Predictions of a model fitted to DFT for real and hypothetical materials (not simulated directly).

[ML-DFT-r2SCAN] Rb8Li4Al3GaF24 (No. 2): me* = 0.60 m_0
[ML-DFT-r2SCAN] V4Fe2Ge3O12 (No. 36): me* = 11.4 m_0
[ML-r2SCAN+rVV10] S12H9CdCl2N3 (No. 2): me* = 4.2 m_0
[ML-DFT-r2SCAN] KBa2TcN4 (No. 31): me* = 1.81 m_0
[ML-r2SCAN, without spin-orbit coupling, over all directions] Ba3In4O9 (R32): me* = 0.30 m_0
[ML-DFT-r2SCAN] Li2Ca2Ge5O13 (No. 2): me* = 0.47 m_0
[ML-DFT-r2SCAN] Ca2MnCoS2O2 (P21/c): me* = 5.8 m_0
[ML-r2SCAN+rVV10] RbTl3S2 (No. 14): me* = 0.48 m_0